Machine-learning estimates, not calculations

{"formula": "P4/nmm NdOCl(001) on Pnnm Bi2O2S(110)", "xc": "ML-estimated r2SCAN+rVV10", "work of separation per unit area [J/m^2]": 0.34}
{"formula": "InTe (110)/c-BN (110)", "xc": "ML-estimated r2SCAN+rVV10", "remark": "this method failed a lab check: work of separation", "work of separation per unit area [J/m^2]": 0.38}